Estimates, from a fitted model

For each compound: ML-estimated highest phonon frequency [cm⁻¹]; ML-estimated melting point [K]; ML-estimated Debye θ [K]
HgP₀.₂C₂N₁.₈: 2293 370 128
Rh₀.₉₆Sc₀.₀₄GaO₃: 687 1700 509
Sr₁.₄₆Ba₅.₅₄Co₆O₁₈: 662 1500 350
Cl₆Na₂Si: 494 570 211
La2MnCuO6: 652 1900 390
Cs₂LiMnN₆O₆: 1722 670 240
VFeCrO7: 1010 1100 371
Br₁₂Rb₂TeY₂: 223 770 124